* monoclinic NdSc5As6 [No. 12]: ML-DFT (r2SCAN) cohesive energy 5.1 eV/atom
* Tl4Au3I [R-3m]: ML-DFT (r2SCAN) cohesive energy 2.7 eV/atom
* Ba8Co3N8 [C2/m]: ML-DFT (r2SCAN) cohesive energy 4.2 eV/atom
* Rb5Cu3Ti4O12 [C2/m]: ML-DFT (r2SCAN) cohesive energy 5.2 eV/atom
* tetragonal TiNb5Sn2 [No. 115]: ML-DFT (r2SCAN) cohesive energy 5.7 eV/atom
* monoclinic CuNi7Mo8O32 [No. 6]: ML-DFT (r2SCAN) cohesive energy 5.4 eV/atom
* CsTl3Se2 [C2/m]: ML-r2SCAN+rVV10 cohesive energy 2.9 eV/atom
* trigonal Tl2Zn3Te4 [No. 164]: ML-r2SCAN+rVV10 cohesive energy 2.6 eV/atom